# Machine-learning estimates for real and hypothetical materials (not simulated directly)

1. NbS6V2 [C2/m, no. 12]: ML-DFT (r2SCAN) R(550 nm) 39.0 %
2. MnNb2V [Immm]: ML-DFT (r2SCAN) R(550 nm) 60.4 %
3. As3Ba2PPd4 [P-4m2, no. 115]: ML-DFT (r2SCAN) R(550 nm) 45.3 %
4. CaLa6Ni5 [Cmmm, no. 65]: ML-DFT (r2SCAN) R(550 nm) 54.3 %
5. Ag3AlGaZr3 [Pmn2_1, no. 31]: ML-DFT (r2SCAN) R(550 nm) 53.0 %
6. HfInMnS3 [Cmcm, no. 63]: ML-DFT (r2SCAN) R(550 nm) 34.7 %
7. As4CoMn3 [P2/m, no. 10]: ML-DFT (r2SCAN) R(550 nm) 50.4 %
8. AsCeErOs2P2 [Pmm2, no. 25]: ML-DFT (r2SCAN) R(550 nm) 45.0 %